Approximate values: calculated results with some random noise added.

The approximate hybrid DFT (HSE06) value of the metastable E(+1/0) - E_VBM for a H interstitial defect complexed with substitutional Sc on the Mg site in MgO is about 3.4 eV.
For substitutional N on the O site complexed with substitutional N on the O site in anatase (TiO₂) (remark: a level of N_O–N_O may be missing), we find the approximate hybrid DFT (HSE06) E_CBM - E(+4/+2) to be 1.09 eV.
Going by approximate hybrid DFT (HSE06), the Eb (energy released on pairing) for C_O′′ + Ca_Zr′′ → (C_O–Ca_Zr)′′′′ for C on O's site next to Ca on Zr's site in monoclinic ZrO2 (P21/c) should be about -1.0 eV.
We consider Co diffusing interstitially in AlAs (1+ charge state, unpaired electrons: 2), for which the approximate hybrid DFT (HSE06) 3D migration barrier is 0.7 eV.
Approximate DFT (r2SCAN) Gibbs free energy of grain boundary segregation for Pt alloyed with Ir (T = 450 K): 0.0 eV.
For a film of rhombohedral AlF₃(0001) on orthorhombic CsS(011), the approximate r²SCAN+rVV10 with HSE06 band edges ΔEc (AlF₃ relative to CsS) is -1.72 eV.
Property: change in band lineup (Al₀.₅Ga₀.₅As minus GaAs); system: Sb in place of As at the interface of Al0.5Ga0.5As on GaAs(001) (1.56×10¹⁴ per cm²); approximate hybrid DFT (HSE06) value: 0.0 eV.
Density functional theory with approximate DFT (r2SCAN) puts the metastable E(−5/−6) - E_VBM for the Al vacancy complexed with substitutional C on the Al site in corundum (Al₂O₃) (remark: C_Al–v_Al(-5) may not be converged) at about 6.7 eV.
Within approximate hybrid DFT (HSE06), the metastable E(+2/+1) - E_VBM for F on O's site next to a vacancy of O in rutile SnO2 (P42/mnm) comes to about 1.25 eV.
For reference, the approximate hybrid DFT (HSE06) migration energy for two-dimensional diffusion in the (0 0 1) plane for Ru migration by the interstitial mechanism in BN (P63/mmc, hexagonal, charge +2) is about 2.6 eV.
Note on interfacial Mg occupying Al or Ga lattice sites in the Al₀.₅Ga₀.₅As/GaAs(001) heterostructure (2D concentration of 0.78×10¹⁴ atoms per cm²): segregation energy E_seg from the GaAs interior with approximate DFT (r2SCAN) is about 0.02 eV.
The predicted segregation energy per point defect for the Σ9(114) tungsten grain boundary containing an interstitial oxygen impurity at position 1, using approximate r²SCAN (Ansatz, on a learned potential's structure, coarse mesh), is about -2.0 eV.
For As for Si in plane 4 (site 1, with 1 Ge and 3 Si as neighbours) at a contact of amorphous Ti0.50(Si,Ge)0.50 on Si0.5Ge0.5, sample 2, the approximate HSE06 + spin-orbit coupling dopant segregation energy referenced to the bulk is about -0.37 eV.
For a vacancy of O next to a vacancy of O in alpha-quartz GeO2 (P3121), the approximate hybrid DFT (HSE06) Eb (energy released on pairing) for Fermi energy at mid-gap is about 0.1 eV.
Our approximate DFT (r2SCAN) estimate of the 3D migration barrier for vacancy-mediated S diffusion on the As sublattice in zinc-blende BAs (F-43m, neutral charge state) (remark: In r2SCAN the search met a form with two or more host atoms on other elements' sites, 4.0 eV under the path's top; The program warned of excitonic_instability at the lowest form or on the highest hop, so an electronic state may not be the lowest; At the highest saddle the closed shell isn't the lowest electronic state) is about 6.31 eV.
